compound & symmetry & case & theory & remark & result \\
\hline
GaSi3N5 & #176 & carbon-on-nitrogen substitution & ML-r²SCAN with HSE06 band edges & further charges may be stable & ε(0/-1) − Ev 2.09 eV \\
amorphous Cr66P18Sr16 alloy & - & - & ML-DFT (r2SCAN) & a learned potential made the glass; the modulus is about 15% above a fully relaxed glass's & Young's modulus 66 GPa \\
Na2HgO2 & #139 & lithium-on-mercury substitution & ML-r²SCAN with HSE06 band edges & further charges may be stable & ε(0/-1) − Ev 1.52 eV \\
monoclinic ScTaO4(110) covered by face-centered cubic Ag(111) & - & - & ML-r²SCAN+rVV10 with HSE06 band edges & this method failed a lab check & electron injection barrier 1.86 eV \\
amorphous SiO2/HfO2 with a mixed-oxide dipole layer (75% Pb, 25% Sc) & - & - & ML-DFT (r2SCAN) & a learned potential made the glass; this method failed a lab check; the HfO2 is largely crystalline & threshold voltage shift -0.758 V \\
CuMg2P2N5 & #36 & - & ML-DFT (r2SCAN) & - & mh* 2.05 m0 \\
Fm-3m Al(111) on P42/mnm SnO2(100) & - & - & ML-r²SCAN+rVV10 & this method failed a lab check & work per unit area to separate the interface into two free surfaces 2.65 J/m^2 \\
ZnIn12SnAs2P12 & P-1 & (100) surface & ML-r²SCAN+rVV10 & - & surface energy σ 0.79 J/m^2 \\